According to an ML model of a dielectric-dependent hybrid with spin–orbit coupling, the junction between Ba0.5Ca0.5TiO3 and La0.5Bi0.5Ga0.25Sc0.75O3 on a (001) K0.5Ag0.5NbO3 substrate (remark: this method failed a lab check) has an electron barrier from the first layer into the second of 1.24 eV.